According to ML-r2SCAN meta-GGA, B3 Lu3 O15 Sc2 Tb2 (space group No. 12) has a compression modulus of 169 GPa.
At the ML-r2SCAN meta-GGA level, LuSc3Bi4O12 (space group P-1) shows a compression modulus of 116 GPa.
According to ML-r2SCAN meta-GGA, MoCoPt6 (space group C2/m) has a compression modulus of 261 GPa.
At the ML-r2SCAN+rVV10 level, Cu2 Ga1 Te3 (space group No. 44) shows a compression modulus of 60 GPa.